ML-r2SCAN predicts that CaRu(PO3)2 (R-3) has a valence-band hole effective mass of 7.5 m_0.

ML-r2SCAN predicts that a-SiO2/(Cs,Nd)O_x/a-HfO2 (Cs:Nd = 50:50 in the interlayer) (remark: a learned potential made the glass; this method failed a lab check; the HfO2 is largely crystalline) has a threshold voltage shift ΔV_th of -1.274 V.

ML-r2SCAN predicts that a (101)-oriented BaMg3Al3Ga2Pd4 surface (P1) has a workfunction of 3.13 eV.

ML-r²SCAN with HSE06 band edges predicts that Mg_Cu in CuGa2AsSe2 (I-4m2) (remark: further charges may be stable) has a trap level E_t − E_v (+1/0) of 0.88 eV.

ML-r2SCAN gives LaCuMgS3 (P2_1/m) a static k value of 16.2.

ML-r²SCAN+rVV10 with HSE06 band edges gives the VN(100)/single-layer WS2 contact (remark: this method failed a lab check) an n-type Schottky barrier height of 0.30 eV.

ML-r2SCAN gives Cr3PdPt12 (P4/mmm) a predicted VBM–CBM gap of 0.00 eV.

ML-r2SCAN gives Sc4MnCu5 (P4/mmm) a plasma energy of 4.54 eV.

ML-HSE06 gives Al3Ga3Ni6Te5S10 (R-3m) an ε_inf of 8.2.

ML-r2SCAN predicts that a (100)-oriented Zn2SnO4 surface (P4_122) (from the bulk band edges) has a valence band maximum below the vacuum level of 6.37 eV.

ML-r²SCAN with HSE06 band edges gives H_O in B6O (R-3m) (defect formation energy minimized over growth conditions) (remark: further charges may be stable) a formation energy (E_F = E_g/2) of 1.12 eV.

ML-r²SCAN+rVV10 gives Ru(10-10) (P6_3/mmc) grown on NiSi3P4(102) (I-42m) (remark: this method failed a lab check) an ideal work of separation (W_sep) of 3.81 J/m2.